Estimated by a model fitted to DFT

Co(0001) on MoB2(10−14) (rhombohedral MoB2 type); ML-predicted r²SCAN+rVV10 (remark: this method has passed no lab check, and failed one on pairs that react); ideal work of separation: 3.96 J m⁻²
P4/mmm TiAlN2(110) [rock salt (100)] on P63/mmc LaSeF(0001); ML-predicted r²SCAN+rVV10 (remark: this method failed a lab check: work of separation); ideal work of separation: 0.97 J m⁻²
Pm-3m LaMg(100) on P4/nmm LaCuOS(102); ML-predicted r²SCAN+rVV10 (remark: this method failed a lab check: work of separation); ideal work of separation: 1.59 J m⁻²
Pd(001) on NaF(110) (rock salt structure); ML-predicted r²SCAN+rVV10 (remark: this method failed a lab check: a work of adhesion's change between two substrates); ideal work of separation: 0.7 J m⁻²